# Predictions of a model fitted to DFT for materials that may not exist

junction between In0.0625Al0.9375As0.3125Sb0.6875 and InAlAs (In fraction 0.4375), coherently strained to (110)-oriented InP by ML-HSE06 + spin-orbit coupling (remark: this method failed a lab check) → conduction band offset of In0.4375Al0.5625As with respect to In0.0625Al0.9375As0.3125Sb0.6875 -0.22 eV
junction between AlGaAs (Al fraction 0.125) and In0.3125Al0.6875As0.875P0.125, coherently strained to (001)-oriented InP by ML-HSE06 + spin-orbit coupling (remark: this method failed a lab check) → conduction band offset of In0.3125Al0.6875As0.875P0.125 with respect to Al0.125Ga0.875As 0.48 eV
junction between In0.125Al0.3125Ga0.5625N and InGaN (In fraction 0.0625), coherently strained to (0001)-oriented GaN by ML-HSE06 + spin-orbit coupling (remark: this method failed a lab check) → conduction band offset of In0.0625Ga0.9375N with respect to In0.125Al0.3125Ga0.5625N -0.16 eV
junction between GaSb and AlAsSb (Sb fraction 0.8125), coherently strained to (001)-oriented GaSb by ML-HSE06 + spin-orbit coupling (remark: this method failed a lab check) → conduction band offset of AlAs0.1875Sb0.8125 with respect to GaSb 0.33 eV